Neural-network predictions (not first-principles results):

Formula, Space group, Method, Estimated band gap [eV]
Na3Li9Al3CrN12, P21/m, ML-DD-RSH-CAM with spin-orbit coupling, 2.5
Ca9Zn3Mo4N16, P21, ML-HSE06, 3.2
Ba4GeW3SeS7, P-1, ML-DD-r2SCANH with spin-orbit coupling, 1.5
Ca2ScPaN4, P2/m, ML-HSE06, 1.9
magnesium metaborate, #82, ML-HSE06, 8.2
Li6TeSeO3, Cmcm, ML-HSE06, 2.0
lanthanum tin fluoride La2SnF8, #12, ML-HSE06, 5.6
SrAm2AlP3Ir2, #129, ML-HSE06, 0.0
indium zirconium niobium nitride In5Zr5Nb4N6, #156, ML-HSE06, 0.0
Rh3AgFeLa3O13, #166, ML-HSE06, 0.0
MnOsGaAl2Sn, C2, ML-HSEsol, 0.6
potassium sodium tungsten fluoride KNaWF6, #163, ML-HSE06, 2.3
PbAs2Te4, #12, ML-HSE06, 0.7
Ag4TiTe4, I-42m, ML-HSE06, 1.6
thallium lead nitride Tl2PbN2, #164, ML-HSE06, 0.2
strontium nickel beryllium oxide Sr2NiBeO5, #62, ML-HSE06, 2.2
iron magnesium tantalum oxide Fe2MgTaO6, #156, ML-HSE06, 1.4
rubidium tin uranium telluride Rb2SnUTe4, #166, ML-HSE06, 1.3
BaSiV2O8, #147, ML-HSE06, 4.8
lanthanum ruthenium silicide La2RuSi, #160, ML-HSE06, 0.0
sodium mercury telluride Na6HgTe3, #139, ML-G0W0 with spin-orbit coupling, 2.4
aluminum zinc cadmium telluride Al4ZnCdTe8, #82, ML-HSE06, 2.4
Ga7Fe8NaTe8O48, #149, ML-HSE06, 2.9
In2MnCa2As2Te2, #194, ML-DD-r2SCANH with spin-orbit coupling, 1.1
Zn5OSe4, Cmc21, ML-HSE06, 1.9
cesium magnesium rhodium chloride CsMgRhCl6, #149, ML-HSE06, 3.7
MgCo2SiSe4, #122, ML-HSE06, 1.9
La6Ge2VS14, P3, ML-GW (G0W0@r2SCAN), 1.9
sodium niobium nitride NaNbN2, #33, an ML model of an optimally tuned hybrid, 3.8
Ca3Ge3As4P2, I-42d, ML-HSE06 with spin-orbit coupling, 1.3
Al4In3Ag2TlSe12, #4, ML-HSE06, 2.5
Na2O, Pnma, ML-GW (G0W0@r2SCAN), 4.6